Properties predicted by machine learning for known or invented materials (not simulated directly)

- Sc on β-Ga2O3(100): ML-r²SCAN areal energy density of the interface -6.8 J m⁻²
- 4H-SiC(000-1)/FeB4 interface: ML-r²SCAN areal energy density of the interface 1.9 J m⁻²